Estimated by a model fitted to DFT

crystal, functional, remark, result
film of rhombohedral Bi₃Se₄ (0001) on fluorite-type NiSi₂ (111), ML-r2SCAN+rVV10, -, work per unit area to separate the interface into two free surfaces 0.8 J m-2
Fm-3m TiC(100) on Fm-3m Rh(111), ML-r2SCAN+rVV10, -, work per unit area to separate the interface into two free surfaces 3.57 J m-2
In (101)/Ca-terminated CaSnO₃ (010) interface, ML-r2SCAN+rVV10, this method failed a lab check: a work of adhesion's change between two substrates, reversible work per unit area to separate the interface into two free surfaces 0.75 J m-2
film of tetragonal VNi₃ (101) on orthorhombic Sr₃P₄ (110), ML-r2SCAN+rVV10, this method failed a lab check: work of separation, work per unit area to separate the interface into two free surfaces 2.65 J m-2